Surrogate-model predictions

Crystal, Functional, Remark, Work per unit area to separate the interface into two free surfaces [J/m^2]
YIr2(110) (Fd-3m) deposited on ZrCoBi(110) (F-43m), ML-predicted r2SCAN+rVV10, this method failed a lab check: work of separation, 3.28
TaB(010) (Cmcm) deposited on Pd(100) (Fm-3m), ML-predicted r2SCAN+rVV10, -, 5.34
P63/mcm Hf5Si3(0001) on P63/mmc InSe(0001), ML-predicted r2SCAN+rVV10, this method failed a lab check: work of separation, 2.29
Nb2Se(001) (C2/m) deposited on Mg2Sn(110) (Fm-3m), ML-predicted r2SCAN+rVV10, this method failed a lab check: work of separation, 0.84